These calculated values have been blurred a little, so none is exact.

The short answer is that the approximate r2SCAN meta-GGA highest saddle-point energy for solute jumps for v(O)-mediated Cl(O) diffusion in lithium metatantalate (LiTaO₃) (R3c, rhombohedral, rhombohedral, 3+ charge state) (remark: The guest and the vacancy have formal charges of one sign, so they may repel, and be kept together only by the definition) is about 0.57 eV.
For v(Ta)-mediated Ti(Ta) diffusion in tantalum(IV) carbide (TaC) (Fm-3m, cubic, rock-salt) (remark: The lowest form has the vacancy as far from the guest as the definition allows, so they may repel, and be kept together only by the definition), the highest saddle-point energy for solute jumps expected from approximate r2SCAN meta-GGA is 4.40 eV.
For a system consisting of v(Ta)-mediated Cu(Ta) diffusion in tantalum(III) nitride (TaN) (P-6m2, hexagonal, WC-type) (remark: 2 of the search's elastic bands or relaxations gave no result, which could hide a lower path), the approximate r2SCAN meta-GGA highest saddle-point energy for solute jumps is about 1.45 eV.
In the case of Sr migration by the vacancy mechanism in GeO2 (P42/mnm, rutile, on Ge's site, paired with a vacancy of Ge, charge -6) (remark: The guest and the vacancy have formal charges of one sign, so they may repel, and be kept together only by the definition), the highest saddle-point energy for solute jumps from approximate r2SCAN meta-GGA is 2.5 eV.
Based on approximate r2SCAN meta-GGA, the highest saddle-point energy for solute jumps for v(Zn)-mediated Ca(Zn) diffusion in zinc monoselenide (ZnSe) (2- charge state) (remark: The r2SCAN search in 128 sites also met a path whose top is at only about 1.3 eV) is estimated at 0.60 eV.
What does approximate HSE06 hybrid DFT give for the highest saddle-point energy for solute jumps of As migration by the vacancy mechanism in CdTe (F-43m, zinc-blende, on Te's site, paired with a vacancy of Te, charge +1)? 1.3 eV.
For v(Ga)-mediated Ti(Ga) diffusion in gallium monophosphide (GaP) (2- charge state), the highest saddle-point energy for solute jumps at the approximate r2SCAN meta-GGA level of theory is 0.27 eV.
The approximate r2SCAN meta-GGA result for the highest saddle-point energy for solute jumps of O migration by the vacancy mechanism in Ge (Fd-3m, diamond-cubic, on Ge's site, paired with a vacancy of Ge, charge 0) (remark: At the lowest form or the saddle a carrier is only weakly bound, and spreads over much of the supercell) is 0.6 eV.
The highest saddle-point energy for solute jumps obtained with approximate r2SCAN meta-GGA for v(Ti)-mediated Au(Ti) diffusion in titanium (Ti) (P6₃/mmc, hexagonal, hcp) is 0.90 eV.
